These calculated values have been blurred a little, so none is exact

Crystal & Symmetry & Case & Functional & Remark & Result \\
\hline
diamond cubic Si & Fd-3m & Sb on Si's site next to Se on Si's site & approximate DFT-HSE06 & - & (2+/+) double donor level above the valence band 0.08 eV \\
monoclinic zirconium(IV) oxide & - & germanium–tantalum complex (Ge_Zr–Ta_Zr) & approximate DFT-HSE06 & - & binding energy of the complex (neutral pair from neutral constituents, > 0 is attractive) 1.19 eV \\
α-aluminum(III) oxide & R-3c, rhombohedral & chlorine–hafnium complex (Cl_O–Hf_Al) & approximate DFT-HSE06 & Cl_O–Hf_Al(0) has rearranged away from the named sites; the host may rearrange around Cl_O–Hf_Al(0) & (+/0) donor level above the valence band 5.81 eV \\
ordered Hf0.5Zr0.5O2 & Pc, monoclinic & tungsten–hydrogen complex (W_Hf–H_i), alloy with ordered site occupancy & approximate DFT-HSE06 & - & (2+/+) double donor level below the conduction band 2.84 eV \\